Wherever a method is named below, the value is a machine-learned estimate of what it would give, not a calculation or measurement. Some random noise has been added.

What does ML-hybrid DFT (HSE06) give for the pairing energy (positive means attraction) for neutral defects of an Y_Zn-Re_Zn pair in cubic ZnS? 0.83 eV.
We report the ML-hybrid DFT (HSE06) binding energy (positive if they attract) (between neutral defects) for the B–Fe complex (B_La–Fe_i) in hexagonal lanthanum(III) oxide (P-3m1) as 2.20 eV.
Checked the ML-hybrid DFT (HSE06) binding energy (positive if they attract) (between neutral defects) for the Au-vacancy pair (Au_Ga–V_Ga) in wurtzite GaN (P6₃mc) and got 1.0 eV.
Evaluating the E_bind (neutral defects, isolated defects minus complex) for a P-for-O substitution paired with a W interstitial defect (P_O–W_i) in quartz-type GeO2 with ML-hybrid DFT (HSE06) gives 2.63 eV.
